Machine-learning estimates for possibly hypothetical materials

1. TiIr3 on GaN(10-10): ML-DFT (r2SCAN) interfacial energy γ 1.84 J/m^2
2. ZrGe/α-Ga2O3(11-20) contact: ML-DFT (r2SCAN) interfacial energy γ -3.53 J/m^2
3. Mg2La/c-BN(110) contact: ML-DFT (r2SCAN) interfacial energy γ 2.66 J/m^2
4. CaSi/AlN(0001) contact: ML-DFT (r2SCAN) interfacial energy γ 1.66 J/m^2
5. TaRu on β-Ga2O3(001): ML-DFT (r2SCAN) interfacial energy γ -0.25 J/m^2
6. PtAl2/AlN(0001) contact: ML-DFT (r2SCAN) interfacial energy γ 2.09 J/m^2
7. PtSb/Cd2SeTe(001) contact: ML-DFT (r2SCAN) interfacial energy γ 0.64 J/m^2
8. VPt3/Ga2AsSb(001) contact: ML-DFT (r2SCAN) interfacial energy γ 0.26 J/m^2
9. VCoSi on ZnO(000-1): ML-DFT (r2SCAN) interfacial energy γ 0.49 J/m^2
10. NiSb/BeTe(001) contact: ML-DFT (r2SCAN) interfacial energy γ 0.95 J/m^2
11. TiB/4H-SiC(000-1) contact: ML-DFT (r2SCAN) interfacial energy γ 1.71 J/m^2
12. PdZn on 4H-SiC(000-1): ML-DFT (r2SCAN) interfacial energy γ 1.69 J/m^2
13. AuSn/BP(001) contact: ML-DFT (r2SCAN) interfacial energy γ 0.94 J/m^2
14. ScRh3 on c-BN(001): ML-DFT (r2SCAN) interfacial energy γ 3.32 J/m^2
15. ZrGe/Cd2SeTe(110) contact: ML-DFT (r2SCAN) interfacial energy γ 0.41 J/m^2
16. VSi2/InP(110) contact: ML-DFT (r2SCAN) interfacial energy γ 1.62 J/m^2
17. Ni2Si/In2AsP(110) contact: ML-DFT (r2SCAN) interfacial energy γ 1.30 J/m^2
18. Ni2Si/O-terminated diamond(111) contact: ML-DFT (r2SCAN) interfacial energy γ -3.51 J/m^2
19. WNi4/3C-SiC(001) contact: ML-DFT (r2SCAN) interfacial energy γ 1.26 J/m^2
20. NiGe on ZnS(001): ML-DFT (r2SCAN) interfacial energy γ 1.36 J/m^2
21. Ir2Si/β-Ga2O3(010) contact: ML-DFT (r2SCAN) interfacial energy γ 1.28 J/m^2
22. Yb3Ge5/c-BN(110) contact: ML-DFT (r2SCAN) interfacial energy γ 3.45 J/m^2
23. PtGe on N-terminated diamond(111): ML-DFT (r2SCAN) interfacial energy γ 4.59 J/m^2
24. Ti2N on diamond(001): ML-DFT (r2SCAN) interfacial energy γ 3.63 J/m^2
25. HfGe2 on BeTe(001): ML-DFT (r2SCAN) interfacial energy γ 0.40 J/m^2
26. ReO3/α-Ga2O3(11-20) contact: ML-DFT (r2SCAN) interfacial energy γ 0.44 J/m^2
27. WC/AlAs(001) contact: ML-DFT (r2SCAN) interfacial energy γ 2.81 J/m^2
28. TiCu2Al/GaSb(110) contact: ML-DFT (r2SCAN) interfacial energy γ 0.93 J/m^2
29. LaB6/c-BN(110) contact: ML-DFT (r2SCAN) interfacial energy γ 4.06 J/m^2
30. Ru on CdSe(0001): ML-DFT (r2SCAN) interfacial energy γ 1.45 J/m^2
31. Zr/Ga2AsP(001) contact: ML-DFT (r2SCAN) interfacial energy γ -1.97 J/m^2
32. V3Pd on InAs(001): ML-DFT (r2SCAN) interfacial energy γ 0.53 J/m^2